Estimates for ideal, clean interfaces

{"formula": "NbGe2 (10-10) grown on SrGd2O4 (001)", "xc": "ML-predicted r2SCAN+rVV10", "remark": "this method failed a lab check: work of separation", "interfacial work of separation [J/m^2]": 1.59}
{"formula": "CoB (110) grown on AgGaS2 (101)", "xc": "ML-predicted r2SCAN+rVV10", "remark": "this method failed a lab check: work of separation", "interfacial work of separation [J/m^2]": 2.13}
{"formula": "Bi (01-12) grown on Ti (10-10)", "xc": "ML-predicted r2SCAN+rVV10", "interfacial work of separation [J/m^2]": 2.41}
{"formula": "hexagonal Co (0001) grown on SrS (100)", "xc": "ML-predicted r2SCAN+rVV10", "remark": "this method failed a lab check: work of separation", "interfacial work of separation [J/m^2]": 0.93}